Values estimated by a neural network for known or invented materials (not first-principles results)

Within ML-r²SCAN, Tb3Ge8Pd4 (C2/m) is found to have a Poisson ratio of 0.328.
Within ML-r²SCAN, InRh6Y4 (P-6m2) is found to have an absorption of a small sphere in water (700 to 1350 nm) of 4.56 μm²/μm³.
Within ML-r²SCAN+rVV10, AuAlTe2 (P1) is found to have a predicted band gap with spin-orbit coupling of 1.04 eV.
Se on P's site in CdP2 (P43212) was studied in ML-r²SCAN with HSE06 band edges (remark: further charges may be stable), where its transition level below conduction band (+1/0) equals 0.57 eV.
Within ML-r²SCAN shifted to the HSE06 gap, BaAc2PdO5 (R3) is found to have a refractive index at 589 nm (across c) of 2.18.
AgZnRhF6 (P42nm) (temperature: 300 K) was studied in ML-r²SCAN, where its lattice thermal conductivity (c) equals 1.64 W/(m K).
Sc6CuNi5 (Cmmm) was studied in ML-r²SCAN, where its elastic constant (C13) equals 84 GPa.
Within ML-r²SCAN+rVV10 and r²SCAN, ordered Cs0.5Rb0.5Se (Pmc21) is found to have a size of hydrostatic d of 0.87 pC/N.
Fm-3m ErAs(100)/P3121 Se(10-10) was studied in ML-r²SCAN+rVV10, where its shortest distance across equals 2.67 Å.
Within ML-r²SCAN with HSE06 band edges, interstitial Au (Au_i) in Mo2O4(As2O7) (Pnma) (under the most favorable growth conditions for the defect) (remark: further charges may be stable) is found to have a formation energy with Fermi level at valence band top (charge 0) of 2.49 eV.
YSc2Al2 (Cmcm) was studied in ML-r²SCAN, where its interband ε2 (5 eV) equals 5.66.
Within ML-r²SCAN, the (100) LaBiTeS2 surface (P21) is found to have a predicted gap at face of 1.17 eV.
Within ML-DD-r²SCANH with spin-orbit coupling, Ba2BNbO6 (P21/c) is found to have an excess of the least direct gap over the band gap by DD-r2SCANH of 0.027 eV.
Within ML-r²SCAN, Tl2V5In3O15 (Pnma) is found to have a net magnetic moment of 0.001 μB/atom.
Within ML-r²SCAN+rVV10, Cu3Si2Ag3S12 (R3m) is found to have a Debye temperature of the mean phonon frequency of 438 K.
SnCo5O12 (P-1) (temperature: 300 K) was studied in ML-r²SCAN+U+rVV10, where its four phonon percent of heat carrying phonons scattering equals 4.07.